Estimates from a network trained on simulations for possibly hypothetical materials:

Al2CrSi3N7 in C2 by ML-r²SCAN -> predicted band gap 1.79 eV